Estimated by a model fitted to DFT

| formula | theory | remark | work of separation [J/m²] |
|---|---|---|---|
| WC (10$\bar{1}$1) on top of TbHg (110) | surrogate r²SCAN+rVV10 | - | 3.18 |
| Ru (0001)/SiC (10$\bar{1}$0) (4H type) | surrogate r²SCAN+rVV10 | this method failed its lab check | 3.6 |
| I4/mcm Ni2B(101) on P4/nmm Bi2OS2(001) | surrogate r²SCAN+rVV10 | this method failed a lab check: work of separation | 1.36 |
| HfB$_2$ (0001) on top of ThCl$_4$ (101) | surrogate r²SCAN+rVV10 | this method failed a lab check: work of separation | 1.24 |
| CoAl (100) on top of NaCl (100) | surrogate r²SCAN+rVV10 | this method failed a lab check: work of separation | 0.89 |
| LaOCl (001) on top of CuSbS$_2$ (001) | surrogate r²SCAN+rVV10 | - | 0.22 |
| Pt$_3$Sn (111)/ζ-Fe2N-structured Mo$_2$C (101) | surrogate r²SCAN+rVV10 | this method has passed no lab check, and failed one on pairs that react | 3.58 |
| Nb$_4$O$_5$ (100) on top of BeO (11$\bar{2}$0) | surrogate r²SCAN+rVV10 | this method failed a lab check: work of separation | 1.34 |
| Ti$_2$AlN (0001) on top of LaBi (100) | surrogate r²SCAN+rVV10 | - | 2.29 |
| Zr$_2$Se (010) on top of Pd$_7$Se$_4$ (110) | surrogate r²SCAN+rVV10 | - | 3.18 |
| cubic CdSe (111)A on top of InAs (111)A | surrogate r²SCAN+rVV10 | - | 0.83 |
| I4/mcm CoSn2(110) on R-3m Ti5Al2C3(0001) | surrogate r²SCAN+rVV10 | - | 3.49 |
| Mo (110) on top of TmAu (110) | surrogate r²SCAN+rVV10 | - | 3.3 |
| Zr (10$\bar{1}$0) on top of CdP$_2$ (100) | surrogate r²SCAN+rVV10 | this method failed a lab check: work of separation | 2.56 |
| Au(111) on Al-ended V2AlC(0001) (211 MAX structure) | surrogate r²SCAN+rVV10 | this method has passed no lab check, and failed one on pairs that react | 3.01 |
| Ir$_3$Ge$_7$ (110) on top of In (101) | surrogate r²SCAN+rVV10 | - | 1.73 |